Q: What does ML-r²SCAN give for monoclinic intermetallic Ba2Ag2In3 (C2/m)?
A: The net magnetic moment is 0.001 μB/atom.

Q: What does ML-r2SCAN+U give for TiV3O8 (Cm)?
A: The vibrational free energy (200 K) is 66.8 meV/atom.

Task: estimate the ML-r2SCAN+U result for La2CdNiO6 (R-3) (at 300 K).
Answer: heat capacity weighted anharmonic linewidth percent of frequency 4.56

Task: estimate the ML-r2SCAN+rVV10 result for monoclinic Cu7Ag14Sn4Bi12IrAu2 (Cm).
Answer: lowest plasma frequency 3.05 eV